Surrogate-model predictions

estimated r2SCAN+rVV10 run on V₃B₄(001) on top of SrSn(001) finished: work of separation = 2.06 J/m²
estimated r2SCAN+rVV10 run on Si₃Ge(110) [diamond structure (100)] on top of MgSc₂S₄(100) finished: work of separation = 1.47 J/m²
estimated r2SCAN+rVV10 run on TiSe(10-10) on top of AlF₃(01-12) (remark: this method failed a lab check: work of separation) finished: work of separation = 0.65 J/m²
estimated r2SCAN+rVV10 run on CoSi₂(111) on top of NiSb(10-11) finished: work of separation = 2.62 J/m²
estimated r2SCAN+rVV10 run on Fm-3m Pd(111) on Fd-3m Ge(100) (remark: this method failed a lab check: work of separation) finished: work of separation = 3.16 J/m²
estimated r2SCAN+rVV10 run on Fd-3m C(100) on R-3 BaSnF6(01-12) finished: work of separation = 0.36 J/m²
estimated r2SCAN+rVV10 run on Bi₂Ir₂O₇(111) on top of GeSb₂Te₄(0001) (remark: this method failed a lab check: work of separation) finished: work of separation = 0.88 J/m²
estimated r2SCAN+rVV10 run on HoHg(100) on top of Er₂O₂Se(01-11) (remark: this method failed a lab check: work of separation) finished: work of separation = 1.98 J/m²
estimated r2SCAN+rVV10 run on TbTe(100) on top of NdGa₂(0001) finished: work of separation = 1.63 J/m²
estimated r2SCAN+rVV10 run on Co₂MnSi(111) on top of Ca₄Sb₂O(001) (remark: this method failed a lab check: work of separation) finished: work of separation = 1.69 J/m²
estimated r2SCAN+rVV10 run on Nb(111) on top of VIr₃(111) finished: work of separation = 4.66 J/m²
estimated r2SCAN+rVV10 run on R-3 MgTiO3(0001) on P3121 AlPO4(0001) finished: work of separation = 2.67 J/m²
estimated r2SCAN+rVV10 run on Ti₃AlC(100) on top of ZrC(100) finished: work of separation = 2.75 J/m²
estimated r2SCAN+rVV10 run on InGaO₃(0001) on top of YOF(0001) finished: work of separation = 0.85 J/m²
estimated r2SCAN+rVV10 run on Ta(100) on top of NbAs(001) finished: work of separation = 4.66 J/m²
estimated r2SCAN+rVV10 run on P63/mcm Hf5Si3(10-11) on Im-3m W(110) finished: work of separation = 4.31 J/m²